ML estimates:

compound  symmetry  method  result
Zr2TaRe3  I4/mmm  ML-DFT (r2SCAN)  density 14.6 g/cm³
Ni2SP  P21/c  ML-DFT (r2SCAN)  plasmonic quality −ε1/ε2 at 633 nm 0.13